Crystal; Theory; Remark; Density [g/cm³]
a-Zr₆₂Si₂₅Ta₁₃; ML-r2SCAN meta-GGA; a learned potential made the glass; 7.18
amorphous Ge56Y44 oxide; ML-r2SCAN+rVV10; a learned potential made the glass; 4.84